Estimates, from a fitted model

ML-estimated volume per atom [Å³]
Cl₂CoH₈Se₄: 15.89
As₃H₃O₉Sm₂: 12.95
Ge₂HoRu₂: 17.36
ZnH₁₀C₂N₂F₄: 8.37
TaFeMoO₇ (tantalum iron molybdenum oxide): 14.95
Sr3Tb2B4O12: 12.56
Ho₂Pt₂O₇ (holmium platinum oxide): 11.88
Cl₃FeGaN₅Pd₅: 16.04